Output of a DFT surrogate for possibly hypothetical materials (not first-principles results).

According to an ML model of a dielectric-dependent hybrid+SOC, the interface of strontium zirconate with potassium tantalate on a (001) AgNbO3 substrate (remark: this method failed a lab check) has a valence band discontinuity ΔEv (positive if higher in SrZrO3) of -0.13 eV.